crystal & symmetry & method & plasma frequency [eV] \\
\hline
tetragonal BaAuGa$_2$Ge (barium gold gallium germanide) & No. 107 & ML-r2SCAN & 4.6 \\